Surrogate-model predictions

compound & symmetry & case & functional & result \\
\hline
3C-SiC & F-43m & O interstitial in the first coordination shell of the Al-on-C substitution & ML-predicted HSE06 & reaction energy gain for Al_C(+2) + O_i(0) → Al_C–O_i(+2) 1.72 eV \\
monoclinic HfO2 & - & complex of a F_O substitution and interstitial Fe & ML-predicted HSE06 & binding energy (positive if they attract) (Fermi level at mid-gap) -0.17 eV \\